Surrogate-model predictions

Calculations on the B–La complex (B_{Zr}–La_{Zr}) in baddeleyite (O2Zr) with ML-DFT-HSE06 (remark: shallow levels aren't counted) yield a double donor level (+2/+1) below Ec of 5.04 eV.
Calculations on Al on Hf's site next to Mn on Hf's site in monoclinic HfO2 (P21/c) with surrogate DFT-HSE06 (remark: shallow levels aren't counted) yield an acceptor level (0/-1) below Ec of 4.25 eV.
With ML-DFT-HSE06, we obtain for C on Si's site next to Re on Si's site in beta-Si3N4 (P63/m) (remark: shallow levels aren't counted) a donor level (+1/0) below Ec of 3.09 eV.
Calculations on Mg on Ga's site next to Re on Ga's site in beta-Ga2O3 (C2/m) with ML-DFT-HSE06 (remark: shallow levels aren't counted) yield a triple donor level (+3/+2) below Ec of 2.98 eV.